| compound | space group | case | method | remark | result |
|---|---|---|---|---|---|
| a-Al0.9P0.1O1.6 on top of GaAs | - | - | ML-r²SCAN with hybrid band edges | a learned potential made the glass; this method failed a lab check | conduction-band offset ΔEc (insulator minus the semiconductor) 2.56 eV |
| intermetallic PtMg5Ga2 | Immm, No. 71 | - | ML-r2SCAN meta-GGA | - | bulk elastic modulus 60 GPa |
| chromium tin rhodium oxide CrSnRh6O16 | Imm2, No. 44 | (112) face | an ML model of the study of adsorption in HSE06+D4 (starting from r²SCAN+rVV10's structures) | - | E_ads(O) from HSE06+D4 1.97 eV |
| Cd3BeTe4 | Pmn21 | - | ML-r²SCAN+rVV10 | - | electron effective mass m* 0.139 m0 |
| amorphous Sc2Nb2O7 on Si | - | - | ML-r²SCAN with hybrid band edges | a learned potential made the glass; this method failed a lab check | conduction-band offset ΔEc (insulator minus the semiconductor) 0.50 eV |
| BiGaO3 | Pnma | (100) surface | ML-r2SCAN meta-GGA | - | surface energy per unit area 0.85 J/m2 |
| amorphous GeSi2Sb | - | - | ML-r²SCAN with HSE06's shift | a learned potential made the glass; this method failed a lab check | predicted optical band gap Eg from the Tauc plot 0.69 eV |
| amorphous Zr-N-Ta-Zn (17 at.% N, 11 at.% Ta and 6 at.% Zn, balance Zr) | - | - | ML-r2SCAN meta-GGA | a learned potential made the glass | mass density (ρ) 7.55 g/cm^3 |
| film of Ca5Au2 on Si(111) | - | - | ML-r2SCAN meta-GGA | - | specific interface energy γi 0.05 J/m2 |
| BaZrSe3 (barium zirconium selenide) | Pnma, No. 62 | (001) face | ML-r²SCAN+rVV10 | - | VBM depth below vacuum 5.66 eV |
| Pd3Ir | Pm-3m | (111) surface | ML-RPBE | - | energy of hydrogen adsorption with the revised Perdew–Burke–Ernzerhof (RPBE) functional -0.45 eV |
| SrZrF6 | R-3 | (01-12) surface | ML-r²SCAN+rVV10 | - | VBM depth below vacuum 9.70 eV |
| strontium lanthanum scandium nitride Sr3LaScN4 | P2_1/c, No. 14 | - | ML-r²SCAN+rVV10 and HSE06 | - | static εr 19.7 |
| strontium rhodium hydride SrRhH5 | Pbcm, No. 57 | - | ML-HSE06 with spin-orbit coupling where it matters, over all directions | - | electron effective mass m* 0.62 m0 |
| BCaCuF7N2Sr3(001) slab | P-1, No. 2 | from the bulk band edges | ML-HSE06 hybrid DFT | - | VBM depth below vacuum 5.17 eV |
| strontium osmium molybdenum oxide Sr2OsMoO6 | P2_1/c, No. 14 | (11-3) face, from the bulk band edges | ML-r²SCAN+U | - | VBM depth below vacuum 4.35 eV |